Properties predicted by machine learning for known or invented materials.

Calculations on R-3m KNdS2(0001) on C2/m HgCdO2(100) with ML-r2SCAN+rVV10 with HSE06 band edges (remark: 4f levels left out) yield a conduction offset (film less substrate) of 2.9 eV.